Estimates, from a fitted model

# ML-estimated elastic constant C44 [gigapascals]
Fe2.75Ti0.25O4: 69
CeFe5Al7: 75